# A fitted model's guesses for known or invented materials

Formula	Symmetry	Case	Functional	Remark	Result
GaP/In0.125Ga0.875As0.25P0.75 interface (substrate: InP(001))	-	-	ML-HSE06 with spin–orbit coupling	this method failed a lab check	hole barrier from the first layer into the second 0.0 eV
Ta2N(0001)/ZnSb2O6(100) Schottky contact	-	-	ML-r2SCAN+rVV10 with HSE06 band edges	this method failed a lab check	electron barrier -0.6 eV
InAl2As3	Cmc21	neutral In monovacancy, at the In-rich extreme	ML-r2SCAN	-	formation energy 4.1 eV
K6Cd2Br3Cl7(1-11) slab	P-1	-	ML-r2SCAN+rVV10	-	surface energy 0.3 J/m²
Zn3Bi2Se2S4	P3m1	-	ML-r2SCAN and r2SCAN+rVV10	-	static dielectric constant 26
LaInIrO6	P-31c	at 300 kelvin	ML-r2SCAN	-	isotopically pure lattice thermal conductivity 4 W/(m K)
PtP2	Pa-3	O on P's site	ML-r2SCAN with HSE06 band edges	further charges may be stable	transition level above valence band (+1/0) 0.8 eV
Ta2V4O9(01-12) slab	R-3c	-	ML-r2SCAN	-	surface energy 1.5 J/m²